Assume the ML-estimated elastic constant C12 of Li3GaI6 is 18.4 gigapascals.